# Machine-learning estimates for possibly hypothetical materials (not first-principles results)

We ran ML-r²SCAN on tetragonal Zr₂ScAl₉Ag₁₅Pd [P4/mmm] and found that its elastic modulus c66 is 44.9 GPa.

When ScIr4Ga3 [P4/mmm] is calculated with ML-r²SCAN, the elastic modulus c66 is 92.8 GPa.

We ran ML-r²SCAN+rVV10 on monoclinic Sr₂BiScO₆ [P2₁/c] and found that its elastic modulus c66 is 81.1 GPa.

When orthorhombic ZnB₂C [Pbam] is calculated with ML-r²SCAN, the elastic modulus c66 is 145.5 GPa.